Surrogate-model predictions

formula; method; remark; ideal work of separation [J/m^2]
Ta2Ni(101)/Pd3B(110) junction; ML-estimated r²SCAN+rVV10; -; 4.53
Ir(111) on CaO(110) (rock salt structure); ML-estimated r²SCAN+rVV10; this method failed a lab check: a work of adhesion's change between two substrates; 1.67
La(111) coating on LaGaO3(100); ML-estimated r²SCAN+rVV10; this method failed a lab check: a work of adhesion's change between two substrates; 2.45
Mo5Si3(110)/K2Se(111) junction; ML-estimated r²SCAN+rVV10; this method failed a lab check: work of separation; 0.5
Ti3SiC2(0001)/NdZn(111) junction; ML-estimated r²SCAN+rVV10; -; 3.51
Sb2TeSe2(0001)/CaMg2Bi2(0001) junction; ML-estimated r²SCAN+rVV10; -; 0.39
MoP2(010)/fcc Co(100) junction; ML-estimated r²SCAN+rVV10; -; 3.02
Mo2C(010)/V6Si5(010) junction; ML-estimated r²SCAN+rVV10; -; 4.55
P63/mmc TlInS2(0001) on Fd-3m Si(111); ML-estimated r²SCAN+rVV10; -; 0.79
Ir4Si5(001)/cubic CdSe(110) junction; ML-estimated r²SCAN+rVV10; this method failed a lab check: work of separation; 1.18
Pnma ZrPtGe(001) on P-6m2 ZrTe(11-20); ML-estimated r²SCAN+rVV10; -; 2.65
Co2MnSi(110)/NbAs2(001) junction; ML-estimated r²SCAN+rVV10; -; 3.14
P63/mmc Co(10-10) on P63mc AlN(10-10); ML-estimated r²SCAN+rVV10; this method failed a lab check: work of separation; 2.28
Rb2HgO2(001)/Cu2ZnSnSe4(100) junction; ML-estimated r²SCAN+rVV10; -; 0.28
BaNiF6(10-10)/tetragonal HfO2(001) junction; ML-estimated r²SCAN+rVV10; -; 0.52
R-3m Y2C(10-14) on Ibam SiSe2(010); ML-estimated r²SCAN+rVV10; this method failed a lab check: work of separation; 2.07